This document contains no calculations or measurements, only machine-learned estimates of what each named method would give. Some random noise has been added.

When a single Zr atom replacing Si immediately neighbouring substitutional Sc on the Ge site in SiGe, ordered as zinc blende (the real alloy is random) is treated with ML-estimated HSE06, the neutral-pair binding energy is 2.6 eV.
We consider a complex of an interstitial Li atom and interstitial Au at nearest-neighbour separation in SiGe (F-43m), for which the ML-estimated HSE06 neutral binding energy (referenced to the two isolated neutral defects, positive if pairing is favoured) is 0.7 eV.
In the case of substitutional Br on the Si site and substitutional Au on neighbouring sites in Si (Fd-3m), the pair binding energy (neutral charge states, negative if unbound) from ML-estimated HSE06 is 2.5 eV.
Checked the ML-estimated HSE06 total binding energy (neutral cluster relative to all its separate neutral parts, positive if bound) for the dopant-decorated vacancy Sb2Si2V in Ge and got 2.9 eV.
